Estimates for ideal, clean interfaces

compound	theory	remark	work of separation [J m-2]
CdTe(100)/GaP(110) junction	ML-predicted r2SCAN+rVV10	-	0.4
Ir2Si(001)/Bi(0001) junction	ML-predicted r2SCAN+rVV10	-	1.8
Al3Sc(111) coating on rutile-structured MgF2(101)	ML-predicted r2SCAN+rVV10	this method failed a lab check: a work of adhesion's change between two substrates	0.8
I4/mmm WSi2(101) on I4/mmm MoSi2(101)	ML-predicted r2SCAN+rVV10	-	5.5
CoSi2(111)/ScPO4(100) junction	ML-predicted r2SCAN+rVV10	this method failed a lab check: work of separation	0.6
I41md NbAs(001) on C2/m Sc2Si2O7(010)	ML-predicted r2SCAN+rVV10	this method failed a lab check: work of separation	1.8
RbHgF3(110)/SnO2(110) junction	ML-predicted r2SCAN+rVV10	-	1.1
Ti3Al(10-10)/ZrSiO4(110) junction	ML-predicted r2SCAN+rVV10	this method failed a lab check: work of separation	2.2
Bi3Se4(0001)/VB(001) junction	ML-predicted r2SCAN+rVV10	-	2
Na(111)/RbHoO2(0001) junction	ML-predicted r2SCAN+rVV10	this method failed a lab check: work of separation	0.2
P63/mmc Cr2AlC(0001) on R-3 MnTiO3(10-14)	ML-predicted r2SCAN+rVV10	this method failed a lab check: work of separation	2.4
RuAl(110) coating on FeB-structured TiSi(110)	ML-predicted r2SCAN+rVV10	this method has passed no lab check, and failed one on pairs that react	3.6
Co2Al9(001)/BiSe2(10-1) junction	ML-predicted r2SCAN+rVV10	this method failed a lab check: work of separation	1.8
Bi(0001) coating on CuAl2-structured Ni2B(101)	ML-predicted r2SCAN+rVV10	this method has passed no lab check, and failed one on pairs that react	1.9
Fd-3m LaRu2(100) on Pnnm PtGe2(010)	ML-predicted r2SCAN+rVV10	-	2.9
Fm-3m Ir2P(110) on P-62m Pd2Ge(10-10)	ML-predicted r2SCAN+rVV10	-	3.2